Estimated by a model fitted to DFT

[surrogate HSE06] wurtzite AlN, single Ga atom replacing Al in the first coordination shell of a single As atom replacing N: reaction energy gain for As_N(+2) + Ga_Al(0) → As_N–Ga_Al(+2) = 0.29 eV
[surrogate HSE06] 4H-SiC, Sc_Si-O_i pair: complex binding energy for total charge -3 = -0.15 eV
[ML-predicted HSE06] β-Ga2O3, Mn at a site normally held by Ga next to the Fe_Ga substitutional defect: complex binding energy for total charge +1 = 0.11 eV
[ML-HSE06] monoclinic HfO2, As_O-Mg_Hf pair: binding energy (Fermi level at the host's own trapped hole's level) = 1.78 eV
[ML-predicted HSE06] silicon, nearest-neighbor pair of an extra, interstitial chromium atom and phosphorus on the silicon site: binding energy of the pair in charge state 0 = 0.16 eV
[estimated HSE06] α-quartz SiO2 (P3221), V_Si-Fe_i complex: energy released by the reaction v_Si(-1) + Fe_i(+1) → v_Si–Fe_i(0) = 5.6 eV
[ML-HSE06] hafnon (HfSiO4), nearest-neighbor pair of interstitial Cl and Zn in place of one Si atom: fixed-charge binding energy (q = -1) = 1.72 eV
[ML-estimated HSE06] zinc-blende GaP, In on Ga's site next to interstitial Ni: pair binding energy for a Fermi level at the conduction band's bottom = 0.1 eV
[ML-estimated HSE06] diamond-cubic Ge, Bi on the Ge site next to a Be_i interstitial: binding energy evaluated at the conduction band's bottom = 0.44 eV
[ML-estimated HSE06] wurtzite ZnO, substitutional germanium on the zinc sublattice beside chlorine at an oxygen site: binding energy (positive if they attract) (Cl_O(+1) + Ge_Zn(0) → Cl_O–Ge_Zn(+1)) = 0.05 eV
[surrogate HSE06] Hf0.5Zr0.5O2 in hafnia's polar orthorhombic form, with Hf and Zr in alternate (001) planes, one Cu atom in an interstitial position and the Sr-on-Hf substitution side by side: pair binding energy for a Fermi level at the host's own trapped hole's level = -0.56 eV
[ML-HSE06] monoclinic ZrO2, In_Zr substitution next to interstitial K: binding energy (positive if they attract) (between neutral defects) = 5.05 eV
[estimated HSE06] sphalerite (ZnS), Zr on the Zn sublattice as a nearest neighbour of F occupying one S site: binding energy (positive if they attract) (F_S(+1) + Zr_Zn(0) → F_S–Zr_Zn(+1)) = 1.06 eV
[ML-estimated HSE06] zinc-blende InP, Ga substituting for P paired with Ga replacing a P atom: charge-neutral pair binding energy = 0.85 eV
[estimated HSE06] α-Al2O3, iron atom at an interstitial site beside a beryllium interstitial: binding energy (positive if they attract) (Be_i(+2) + Fe_i(+3) → Be_i–Fe_i(+5)) = -1.72 eV
[ML-predicted HSE06] bulk 2H-WS2, vacancy of S next to interstitial Mn: binding energy (positive if they attract) (between neutral defects) = 2.18 eV